# Neural-network predictions for real and hypothetical materials (not calculations)

We ran ML-r²SCAN+rVV10 with HSE06 band edges on a V(S) center in Bi4Cu4S9 [Pmm2] (under the most favorable growth conditions for the defect) (remark: further charges may be stable) and found that its formation energy (EF = Eg/2) is 0.80 eV.
When a Ba(K) center in KErTe2 [R-3m] (under the most favorable growth conditions for the defect) is calculated with ML-r²SCAN with HSE06 band edges (remark: further charges may be stable), the formation energy (EF = Eg/2) is -0.56 eV.
We ran ML-r²SCAN+rVV10 with HSE06 band edges on a H(i) center in HgMg2Se2S [Cmc2_1] (under the most favorable growth conditions for the defect) (remark: further charges may be stable) and found that its formation energy (EF = Eg/2) is 1.13 eV.
We ran ML-r²SCAN with HSE06 band edges on an As(Se) center in RuMo2Se4 [P-1] (under the most favorable growth conditions for the defect) (remark: further charges may be stable) and found that its formation energy (EF = Eg/2) is 0.72 eV.
When a Eu(Cd) center in Ag2CdSnS4 [Pc] (under the most favorable growth conditions for the defect) is calculated with ML-r²SCAN+rVV10 with HSE06 band edges (remark: further charges may be stable), the formation energy (EF = Eg/2) is 0.84 eV.
When a Nb(Ag) center in Ag3NbSe4 [P-43m] (under the most favorable growth conditions for the defect) is calculated with ML-r²SCAN with HSE06 band edges (remark: further charges may be stable), the formation energy (EF = Eg/2) is 2.58 eV.
When Re vacancy in NbCrRe10Te16 [P21] (in the growth that favours it most) is calculated with ML-r²SCAN+rVV10 with HSE06 band edges (remark: further charges may be stable), the formation energy (EF = Eg/2) is 1.89 eV.
When interstitial H in Sc9In4AgSe2O24 [C2] is calculated with an ML model of the study of a defect (r²SCAN, against HSE06's band edges) (remark: further charges may be stable), the E_form (mid-gap Fermi level, growth conditions favoring the defect) is 0.91 eV.
We ran ML-r²SCAN with HSE06 band edges on a P(Si) center in Ca4SiN4 [P2_1/c] (under the most favorable growth conditions for the defect) (remark: further charges may be stable) and found that its formation energy (EF = Eg/2) is -0.68 eV.
When a V(Zn) center in ZnS [P6_3mc] (under the most favorable growth conditions for the defect) is calculated with ML-r²SCAN+rVV10 with HSE06 band edges (remark: further charges may be stable), the formation energy (EF = Eg/2) is 1.13 eV.
We ran ML-r²SCAN with HSE06 band edges on a Cr(Si) center in hexagonal Al4SiC4 (under the most favorable growth conditions for the defect) (remark: further charges may be stable) and found that its formation energy (EF = Eg/2) is 0.88 eV.